Rough figures, taken from calculations and perturbed at random

When Hf on Zr's site next to a vacancy of O in monoclinic ZrO2 (P21/c) is calculated with approximate HSE06, the complex binding energy for total charge 0 is 0.26 eV.

When the C_O-C_O complex in HfO2 (Pca21) is calculated with approximate HSE06 (remark: C_O–C_O(+4) may not be converged; a level of C_O–C_O may be missing), the binding energy associated with C_O(+2) + C_O(+2) → C_O–C_O(+4) is 4.46 eV.

When a nearest-neighbor pair of magnesium in place of one hafnium atom and magnesium at a hafnium site in HfZrO4 (Pc) (an ordered alloy) is calculated with approximate HSE06 (remark: the host may rearrange around Mg_Hf–Mg_Hf(0); the host may rearrange around Mg_Hf(0)), the binding energy of the 0 complex is 2.23 eV.